Neural-network predictions for possibly hypothetical materials (not simulated directly).

| compound | symmetry | method | predicted minimum vertical gap between the valence and conduction bands [eV] |
|---|---|---|---|
| Cs3Rb3EuAmF16 | P-1, no. 2 | ML-r2SCAN meta-GGA | 0.53 |
| RbS2 | I-42d | ML-r2SCAN+rVV10 | 2.31 |
| Na2Gd2ZnSi4O12F2 | P21/c | ML-r2SCAN meta-GGA | 5.00 |
| Sc(H2AsO4)3 | R3c | ML-HSE06 hybrid DFT | 6.28 |
| TlCeO3 | R-3, no. 148 | ML-r2SCAN+rVV10 | 1.22 |
| CrAsF8 | P21/c | ML-r2SCAN+U | 3.49 |
| SrGaAlS4 | P4/nbm | ML-r2SCAN meta-GGA | 3.25 |
| PtAlNbO6 | Pna21, no. 33 | ML-r2SCAN+U+rVV10 | 1.92 |
| RbTlMg2Cl8 | R-3 | ML-HSE06 hybrid DFT | 3.30 |
| Ra2GeO4 | Fddd, no. 70 | ML-r2SCAN meta-GGA | 3.88 |
| AlRhS3 | P-6, no. 174 | ML-r2SCAN meta-GGA | 1.54 |
| Ge7H11ClO4S | P-1, no. 2 | ML-HSE06 hybrid DFT | 4.05 |